Estimates, from a fitted model

Columns: ML-estimated elastic constant C44 [GPa]; ML-estimated linear expansion coefficient [10⁻⁶/K]; ML-estimated modulus of compression [GPa]; ML-estimated polycrystalline Young's modulus [GPa]
BiAg3S3, 10.8, 16, 32, 24.0
ZrB11.85S0.15, 253, 6.2, 220, 435
RuSc3Y9O20, 73, 7.6, 160, 183
Zr3Si, 60, 8, 110, 166
F-43m Zn1.002Te0.291Se0.679Sb0.028, 37.2, 8, 61, 71
Ce3N4, 67, 10, 130, 166
Ga0.75Pd3.25, 69, 13, 180, 156